Properties predicted by machine learning for possibly hypothetical materials (not first-principles results):

Crystal & Symmetry & System & Method & Heat of solution from its element [eV] \\
\hline
Au & Fm-3m & dilute Zn solute & ML-r2SCAN & -0.53 \\